crystal & space group & case & method & remark & E(0/-) - E$_{VBM}$ [eV] \\
\hline
trigonal CaZn$_2$Sb$_2$ & P$\bar{3}$m1, trigonal & C replacing Sb (C$_{\mathrm{Sb}}$) & ML-r2SCAN+rVV10 with HSE06 band edges & further charges may be stable & 0.0 \\
tetragonal NaLi$_3$SiO$_4$ & I4$_1$/a, tetragonal & N replacing O (N$_{\mathrm{O}}$) & ML-r2SCAN with HSE06 band edges & further charges may be stable & 3.2 \\
rhombohedral Tl$_2$FeMoPdO$_9$ & R$\bar{3}$, rhombohedral & At replacing Tl (At$_{\mathrm{Tl}}$) & ML-r2SCAN with HSE06 band edges & further charges may be stable & 1.5 \\
monoclinic In(AsO$_3$)$_3$ & Cc, monoclinic & Rh replacing In (Rh$_{\mathrm{In}}$) & ML-r2SCAN with HSE06 band edges & further charges may be stable & 4.0 \\
NaGeBO4 & I-4 & Ga on Ge's site & ML-hybrid DFT (HSE06) & further charges may be stable & 1.4 \\
tetragonal Ag$_2$BaGeS$_4$ & I$\bar{4}$, tetragonal & vacancy on the Ba sublattice (V$_{\mathrm{Ba}}$) & ML-hybrid DFT (HSE06) & further charges may be stable & 0.1 \\
trigonal AgScSe$_2$ & P$\bar{3}$m1, trigonal & C replacing Se (C$_{\mathrm{Se}}$) & ML-hybrid DFT (HSE06) & further charges may be stable & 0.3 \\
tetragonal CdZnSi$_2$As$_4$ & I$\bar{4}$, tetragonal & vacancy on the As sublattice (V$_{\mathrm{As}}$) & ML-r2SCAN with HSE06 band edges & further charges may be stable & 0.6 \\
cubic Rb$_3$SbO$_3$ & I$\bar{4}$3m, cubic & Sb-on-Rb antisite (Sb$_{\mathrm{Rb}}$) & ML-hybrid DFT (HSE06) & further charges may be stable & 3.1 \\
tetragonal Cu$_2$CdGeSe$_4$ & I$\bar{4}$2m, tetragonal & vacancy on the Cd sublattice (V$_{\mathrm{Cd}}$) & ML-r2SCAN+rVV10 with HSE06 band edges & further charges may be stable & 0.0 \\
tetragonal Zn$_2$TeSe & P$\bar{4}$m2, tetragonal & Cr replacing Zn (Cr$_{\mathrm{Zn}}$) & ML-hybrid DFT (HSE06) & further charges may be stable & 1.5 \\
Ru11TcO48 & P1 & N on O's site & ML-hybrid DFT (HSE06) & further charges may be stable & 2.2 \\
triclinic CuMgWMoO$_8$ & P$\bar{1}$, triclinic & Mo-on-Mg antisite (Mo$_{\mathrm{Mg}}$) & ML-r2SCAN with HSE06 band edges & further charges may be stable & 3.4 \\
scheelite-type LiSmMo$_2$O$_8$ & I$\bar{4}$, tetragonal & Li-on-Sm antisite (Li$_{\mathrm{Sm}}$) & ML-hybrid DFT (HSE06) & further charges may be stable; 4f levels left out & 1.2 \\
BiRuS & Pc & S vacancy & ML-r2SCAN+rVV10 with HSE06 band edges & further charges may be stable & 0.6 \\
monoclinic InAl$_2$P$_3$ & Cc, monoclinic & Mg replacing Al (Mg$_{\mathrm{Al}}$) & ML-r2SCAN with HSE06 band edges & further charges may be stable & 0.1 \\